ML-r²SCAN predicts that Y3Mg4Nb2Ga3 (P312) has a plasma energy of 2.16 eV.
ML-r²SCAN predicts that CuPd5Mg2 (Pbam, orthorhombic) has a plasma energy of 4.87 eV.
ML-r²SCAN+rVV10 predicts that Ca4Y4SbAsSe6 (C2/m) has a plasma energy of 3.92 eV.
ML-r²SCAN gives Sn4PtPd (P4/mmm, tetragonal) a plasma energy of 5.86 eV.
ML-r²SCAN gives Bi4ZnPd15 (P4/mmm, tetragonal) a plasma energy of 2.54 eV.
ML-r²SCAN predicts that In4Mg (P4/mmm, tetragonal) has a plasma energy of 8.71 eV.
ML-r²SCAN gives IrFe2Zr3 (P4/mmm, tetragonal) a plasma energy of 4.21 eV.
ML-r²SCAN gives CaCu3Ge2B2Ir5 (I-4m2, tetragonal) a plasma energy of 3.08 eV.